Surrogate-model predictions

crystal	method	ideal work of separation [J/m^2]
Pm-3m RuAl(100) on P63/mmc WB2(10-12)	ML-r2SCAN+rVV10	5.57
Fm-3m Pt(100) on Pm-3m HoRh(111)	ML-r2SCAN+rVV10	4.47